Values estimated by a neural network for materials that may not exist (not calculations)

We ran ML-r2SCAN meta-GGA on Ca5Ta4O15 (calcium tantalum oxide) [Pmn21, No. 31] and found that its Frohlich constant for electrons is 3.37.

When PtCa16Si7O32 [P1, No. 1] is calculated with ML-r2SCAN meta-GGA, the Frohlich constant for electrons is 10.6.

We ran ML-r2SCAN meta-GGA on BaYCuS3 (barium yttrium copper sulfide) [P21/m, No. 11] and found that its Frohlich constant for electrons is 1.62.

When CaMn4O9 (calcium manganese oxide) [Pbcm, No. 57] is calculated with ML-r2SCAN meta-GGA, the Frohlich constant for electrons is 1.95.